Formula & Space group & Method & Excess of the least direct gap over the band gap by DD-r2SCANH [eV] \\
\hline
MoNa2Si4O12 & C2/c, monoclinic & ML-DD-r2SCANH with spin-orbit coupling & 0.02 \\
NpAlCdO6 & P-31c, trigonal & ML-DD-r2SCANH with spin-orbit coupling & 0.02 \\
Ta2Ba4O9 & P-3c1, trigonal & ML-DD-r2SCANH with spin-orbit coupling & 0.02 \\
Bi2Ca2SiO7 & P-421m & ML-DD-r2SCANH with spin-orbit coupling & 0.07 \\
SnGa2BeN4 & Pmn21, orthorhombic & ML-DD-r2SCANH with spin-orbit coupling & 0.00 \\
ScNi3O6 & R-3, rhombohedral & ML-DD-r2SCANH with spin-orbit coupling & 0.06 \\
Ga9Tl3O2Se13 & Pm, monoclinic & ML-DD-r2SCANH with spin-orbit coupling & 0.04 \\
TlGa3O8H5F & Pmn21, orthorhombic & ML-DD-r2SCANH with spin-orbit coupling & 0.00 \\
MnTiTeO6 & P-1 & ML-DD-r2SCANH with spin-orbit coupling & 0.04 \\
AuNaO2 & P21/c, monoclinic & ML-DD-r2SCANH with spin-orbit coupling & 0.17 \\
TaTl3S4 & I-43m, cubic & ML-DD-r2SCANH with spin-orbit coupling & 0.09 \\
Mo2In2CdO10 & Amm2, orthorhombic & ML-DD-r2SCANH with spin-orbit coupling & 0.05 \\